Output of a DFT surrogate for materials that may not exist.

ML-r2SCAN+rVV10 shifted to the HSE06 gap gives GdOCl in P4/nmm a n_c(589 nm) of 1.98.

ML-r2SCAN predicts that Ni5OP in No. 5 has a predicted E_g (with SOC) of 0.00 eV.

ML-r2SCAN+rVV10 shifted to the HSE06 gap predicts that Cs2PuI2Cl4 in No. 139 has a long-wavelength Δn of 0.129.

ML-r2SCAN+rVV10 gives Ba3P4(010) deposited on BaCu2Se2(100) an interface dipole (ID) of -1.48 eV.